We used a machine-learned model to estimate what the named method would give for every value below; these are not calculations or measurements. Some random noise has been added.

The value we adopt for the surrogate DFT-HSE06 overall cluster binding energy (all species neutral, positive when more stable than the fully separated parts) of a single BiC2V defect in germanium is 2.7 eV.
Note on diamond-cubic Ge (Fd-3m) containing an interstitial boron atom attached to a dopant-vacancy complex of composition C2V: interstitial detachment energy (cost of moving the added interstitial far from the cluster, all species neutral) with surrogate DFT-HSE06 is 5.42 eV.
For a vacancy with four Si on neighbouring lattice sites in diamond-cubic Ge (Fd-3m) with the Ru_i defect attached, the interstitial binding energy (relative to the existing neutral cluster and a distant neutral interstitial, positive if bound) expected from surrogate DFT-HSE06 is 4.9 eV.
The pairing energy (neutral pair from neutral constituents, energy released on pairing) for a substitutional lanthanum atom complexed with a substitutional zirconium atom ($\mathrm{La_{Si}}$–$\mathrm{Zr_{Si}}$) in diamond cubic Si (#227), according to surrogate DFT-HSE06, is 2.5 eV.
Surrogate DFT-HSE06 interstitial trapping energy (energy before capture minus energy after, neutral charge states throughout) for one iron atom in an interstitial position trapped by a vacant site bordered by four Si in substitutional positions in Ge: 4.59 eV.
For a complex of a Si monovacancy and Ag replacing Ge in zinc blende SiGe (ordered mixed crystal), surrogate DFT-HSE06 gives the binding energy of the complex for neutral defects (> 0 is attractive) as about 2.07 eV.
Property: binding energy Eb (positive means attraction) for neutral defects; system: a C substitutional on Si paired with a Ca substitutional on Si in zinc-blende SiGe (F-43m, long-range-ordered alloy); surrogate DFT-HSE06 value: 0.2 eV.
The value we adopt for the surrogate DFT-HSE06 interstitial trapping energy (energy before capture minus energy after, neutral charge states throughout) of the vacancy-dopant cluster AsV in diamond-cubic Ge after capturing the Cl_i defect is 2.8 eV.
Note that the surrogate DFT-HSE06 binding energy (positive if they attract) (between neutral defects) for Re on Si's site next to Zr on Si's site in zinc-blende SiGe (F-43m, an ordered alloy) is 0.5 eV.
